Machine-learning estimates for possibly hypothetical materials (not first-principles results):

crystal, symmetry, theory, electron polaron binding [meV]
TlSrSeF, "P4/nmm, no. 129", ML-DFT-r2SCAN, 42